## Ba2MoO5 (space group C2/c)
ML-HSE06 results
reflectance below the gap: 0.105

## monoclinic Sr4DyO(BO3)3 (space group Cm)
ML-HSE06 results
reflectance below the gap: 0.0677

## orthorhombic TlRaVO4 (space group Pnma)
ML-HSE06 results
reflectance below the gap: 0.107

## rhombohedral RhLaO3 (space group R-3c)
ML-HSE06 results
reflectance below the gap: 0.206

## tetragonal C2H2CdO4 (space group P4_32_12)
ML-r2SCAN and r2SCAN+rVV10 results
reflectance below the gap: 0.0567

## monoclinic CoYO2(O2) (space group Cm)
ML-r2SCAN results
reflectance below the gap: 0.210

## monoclinic Tl3BiH4O8 (space group P2_1)
ML-HSE06 results
reflectance below the gap: 0.136

## trigonal RbAg2FeP2O8 (space group P-3)
ML-r2SCAN+U and HSE06 results
reflectance below the gap: 0.088

## trigonal K2Ag2HgCl6 (space group P-3m1)
ML-HSE06 results
reflectance below the gap: 0.076

## rhombohedral AuGaTe2 (space group R-3m)
ML-r2SCAN results
reflectance below the gap: 0.324

## tetragonal ordered Rb0.5K0.5MgH3 (space group P4/mmm)
ML-HSE06 results
reflectance below the gap: 0.083

## tetragonal Ag2CaO4 (space group I4_1/a)
ML-HSE06 results
reflectance below the gap: 0.182

## RbPrSe2 (space group R-3m)
ML-r2SCAN and r2SCAN+rVV10 results
reflectance below the gap: 0.147

## trigonal YGeSbO6 (space group P-31c)
ML-r2SCAN results
reflectance below the gap: 0.098

## monoclinic BeCN2 (space group P2_1/c)
ML-r2SCAN and r2SCAN+rVV10 results
reflectance below the gap: 0.096

## mozartite CaMnSiO4(OH)
ML-HSE06 results
reflectance below the gap: 0.090

## triclinic Ca9Ge18P4N8O27 (space group P-1)
ML-r2SCAN results
reflectance below the gap: 0.109

## monoclinic vanadium pentoxide (space group C2/c)
ML-r2SCAN results
reflectance below the gap: 0.235

## monoclinic Y2ZnIn2As4Se3 (space group Cm)
ML-r2SCAN and r2SCAN+rVV10 results
reflectance below the gap: 0.291

## AuBe3(CO3)4 (space group C2)
ML-HSE06 results
reflectance below the gap: 0.073

## NaBaP3O6Cl3H3 (space group C2/m)
ML-r2SCAN results
reflectance below the gap: 0.0528

## rhombohedral Rb3BaCu9Pb2O9 (space group R-3)
ML-HSE06 results
reflectance below the gap: 0.121

## orthorhombic Cu2SiS3 (space group Imm2)
ML-HSE06 results
reflectance below the gap: 0.199

## orthorhombic ZrSnSe4 (space group Cmc2_1)
ML-r2SCAN and r2SCAN+rVV10 results
reflectance below the gap: 0.255